We used a machine-learned model to estimate what the named method would give for every value below; these are not calculations or measurements. Some random noise has been added.

The table lists the surrogate r2SCAN relaxed separation work (lower of the values for leaving the impurity on the film or on the substrate) for the Ba(110)/MgO(001) (rock salt structure) junction incorporating 4.7e14 atoms/cm² of N (remark: not checked against measurements) as 0.33 J/m².
Going by surrogate r2SCAN, the relaxed interfacial work of separation for Ti2N(101) (anti-rutile structure) coated with Ag(111), with S at a coverage of 0.47 ML at the boundary (remark: not checked against measurements) should be 0.7 J/m².
Surrogate r2SCAN+rVV10 | an interface holding P impurities at 1.0e15 cm⁻² between Pb(111) and Hf-ended HfB2(0001) (aluminium diboride structure) (remark: this method has passed no lab check, and failed one on pairs that react) | relaxed work of separation (cost per unit area of detaching the film, with the impurity on the more favourable face) | 1.0 J/m2
What does surrogate r2SCAN give for the relaxed separation work of Sb(0001) in contact with TaN(10-11) (ε-TaN structure) across an interface containing Si at an areal density of 2.7 nm^-2 (remark: not checked against measurements)? 0.6 J/m².
Result for an overlayer of Mo(110) on Sr-ended SrHfO3(101) (orthorhombic perovskite structure) with F at a dose of 9.0e14 cm^-2 at the buried interface (remark: not checked against measurements), surrogate r2SCAN level, work of separation after relaxation: 0.68 J/m2.
The surrogate r2SCAN+rVV10 value of the relaxed separation work (lower of the values for leaving the impurity on the film or on the substrate) for Nb(110)/MgO(001) (rock salt structure) with B at a coverage of 0.56 ML between film and substrate (remark: this method failed a lab check: a work of adhesion's change between two substrates) is about 1.0 J/m2.
Surrogate r2SCAN+rVV10 puts the interfacial work of separation for the Os(0001)/Ga2O3(100) (β-gallia structure) interface with H at 11.4 atoms per nm² (remark: this method failed a lab check: a work of adhesion's change between two substrates) at 0.5 J/m².
[surrogate r2SCAN] The interfacial work of separation (both surfaces relaxed, impurity retained by the one that binds it more strongly) for a film of V(110) on Hf-ended orthorhombic perovskite-type SrHfO3(101) with an amount of Ti equivalent to 0.57 ML at the interface (remark: not checked against measurements) is about 2.0 J/m².
We report the surrogate r2SCAN+rVV10 relaxed interfacial work of separation for an interface holding B at a dose of 1.2e15 cm^-2 between RuAl(110) and tungsten carbide-type MoC(10-10) (remark: this method has passed no lab check, and failed one on pairs that react) as 3.6 J/m2.
In this work, the interfacial work of separation for the Mo(110)/TiO2-ended cubic perovskite-type SrTiO3(001) stack with 8.2e14 O atoms per square centimetre between the layers (remark: this method failed a lab check: a work of adhesion's change between two substrates) at the surrogate r2SCAN+rVV10 level is about 1.22 J/m2.
The surrogate r2SCAN functional places the work of adhesion (energy per area to part the interface into relaxed surfaces, leaving the impurity where the energy is lower) for the Sb(0001)-on-Pd2Si(11-21) (Fe2P structure) interface carrying Cl at 2.14 monolayer coverage (remark: not checked against measurements) at 0.93 J/m².
The value we adopt for the surrogate r2SCAN film-substrate work of separation (including relaxation, with the impurity remaining on the surface where it is more stable) of V(110) on La2SiO5(-101) (X1 oxyorthosilicate structure) with 2.8 atoms/nm² of B between them (remark: not checked against measurements) is 1.30 J/m2.
Using surrogate r2SCAN+rVV10, we find that the film-substrate work of separation (including relaxation, with the impurity remaining on the surface where it is more stable) for Mo(110) in contact with pseudobrookite-type Ta3N5(110) across an interface containing H at 3.6 atoms per nm² (remark: this method failed its lab check) is 2.3 J/m2.
For reference, the surrogate r2SCAN interfacial work of separation (both surfaces relaxed, impurity retained by the one that binds it more strongly) for In(101)/B-ended CuAl2-type Mo2B(001) with C at 0.55 monolayer coverage between film and substrate (remark: not checked against measurements) is about 1.0 J/m².
Surrogate r2SCAN | litharge-type SnO(001) covered first with 13.9 atoms of P per square nanometre and then with Sn(100) (remark: not checked against measurements) | work of adhesion (energy per area to part the interface into relaxed surfaces, leaving the impurity where the energy is lower) | 0.1 J/m²
Q: What is the surrogate r2SCAN relaxed interfacial work of separation for the In(101)/HfO2(101) (tetragonal zirconia structure) junction incorporating F at 12.5 atoms per nm² (remark: not checked against measurements)? A: 1.1 J/m2.
For a system consisting of the interface between Ru(0001) and MgGa2O4(001) (spinel structure) containing Si at a dose of 7.2e14 cm^-2 (remark: not checked against measurements), the surrogate r2SCAN work of separation after relaxation is about 1.29 J/m².
If surrogate r2SCAN+rVV10 is used for the CuPd(110)/WO3(010) (monoclinic tungsten trioxide structure) boundary decorated with an amount of S equivalent to 0.39 ML (remark: this method failed a lab check: a work of adhesion's change between two substrates), the resulting relaxed separation work is 0.5 J/m2.
